Approximate values from a learned model for materials that may not exist.

We ran ML-r2SCAN+rVV10 on Bi2CuSnS5 (#36) and found that its estimated E_g is 0.00 eV. We ran ML-r2SCAN+rVV10 on F-43m AlP(111)A on R-3m RbHoSe2(10-14) (remark: this method failed a lab check) and found that its W_sep is 0.89 J/m^2. We ran ML-r2SCAN+rVV10 on the (10-1) surface of Y3MgBeAg15S14 (P1) and found that its specific surface energy is 0.58 J/m^2. When In3SbS4 (#166) is calculated with ML-HSE06, the estimated E_g is 0.00 eV. We ran ML-r2SCAN on ScSnP2 (#166) and found that its ρ(300 K) is 22.5 μΩ cm. We ran ML-r2SCAN with HSE06 band edges on LaGe on Ga2AsP(110) (remark: this method failed a lab check) and found that its n-type Schottky barrier height is 1.02 eV. We ran ML-r2SCAN+rVV10 with HSE06 band edges on the trigonal BaMg2Bi2(0001)/tetragonal CuBSe2(101) interface and found that its VBO (BaMg2Bi2 − CuBSe2) is 0.83 eV. We ran ML-r2SCAN+rVV10 with HSE06 band edges on the cubic Ag(111)/hexagonal PrBr3(10-10) interface (remark: this method failed a lab check; 4f levels left out) and found that its n-type Schottky barrier height is 0.85 eV. We ran ML-r2SCAN+rVV10 with HSE06 band edges on the rhombohedral NaScO2(10-14)/cubic LiAlSi(110) interface and found that its VBO (NaScO2 − LiAlSi) is -3.80 eV. We ran ML-r2SCAN on Mn13Be11Ga2 (#160) and found that its estimated E_g is 0.00 eV. When amorphous Al42Cu12Se19Te27 is calculated with ML-r2SCAN+rVV10 (remark: a learned potential made the glass), the mass density is 4.43 g cm⁻³. We ran ML-r2SCAN on the interface between crystalline W3MoN4 and amorphous HfO2 (remark: a learned potential made the glass; this method failed a lab check) and found that its metal gate effective work function is 4.78 eV. When the (001) surface of ordered Sn0.875Si0.125O2 (#5) (from the bulk band edges) is calculated with ML-HSE06, the ionization potential (IP) is 8.88 eV. When Rb2Zn5P4 (#63) is calculated with ML-r2SCAN, the mean κ_lat at 300 K with no phonon–isotope scattering (r2SCAN phonon BTE) is 2.09 W/mK. When MgPd8As2 (#8) is calculated with ML-r2SCAN, the shear modulus μ is 35.7 GPa. When Ba2SbAs3O12 (#162) is calculated with ML-HSE06, the formation energy from the elements is -1.83 eV/atom.